Estimates, from a fitted model

Each compound, then its ML-estimated band gap [electron-volts]
CBr0.9Cl2.1 = 4.20
Ba₂.₂₅Sm₂Sr₀.₇₅O₆ = 4.68
FeSe0.91S0.09 [P4/nmm] = 0.74
O₇Sb₂WZn = 3.28
O₆TbY₂Yb = 4.00
Br₆Rb₂Se = 2.05
NdN5Si3 = 4.24
CrPPtS₆ = 1.14
Ir₀.₆₄₃₂Sr₀.₀₂₆₈Se₂ = 0.74
AgIrSe₄Ti = 0.36
Cu₂.₇Co₀.₃NO₀.₃₉₆ = 1.32
BeGeO₃ = 5.93
SnB1.9Sb0.1S3F2 = 2.75
P₀.₉₇S₁.₅O₀.₅ = 3.44
AgCuGeHgS₄ = 1.42
Bi₀.₆Sm₀.₄VO₄ [I4₁/amd, no. 141] = 2.61
La0.5Sr1.5Ga0.33SbO5 = 4.35
YBi4P3W2O21 = 3.37
Al1.95Cu0.05Se2.95 = 2.90
EuAg2GeSe4 = 1.76
CuC2N2O2 = 2.26
Cd0.95Hg0.05S = 2.23
Y₁.₉Nd₀.₁Na₀.₃O₂.₉₂ = 5.91
Sr₂GeS₃.₈Te₀.₂ = 2.73
BiO₆RhS = 2.27
NiSb2S4 = 0.99
Ga₄SnTe₇ = 1.23
Na₁.₄Cu₀.₆SiHgS₄ = 2.15
Cs4Ca2ReI9Br3 = 1.97
Ru₀.₉Si₀.₁Se₂ = 0.95
In2Mo1.8Rh4.2Se6 = 0.63
In0.96Ga0.04As [F-43m] = 0.45